Estimated by a model fitted to DFT

sapphire (Al2O3), Fe on Al's site next to interstitial Be by ML-estimated HSE06 (remark: shallow levels aren't counted) → ε(+3/+2) above the valence band maximum 0.26 eV
monoclinic ZrO2, vacant O site adjacent to one N atom in an interstitial position by estimated HSE06 (remark: shallow levels aren't counted) → +5/+4 level relative to the VBM 0.86 eV
monoclinic HfO2, V_Hf-Na_i complex by ML-estimated HSE06 (remark: shallow levels aren't counted) → energy of the -1/-3 transition above the valence band top 1.82 eV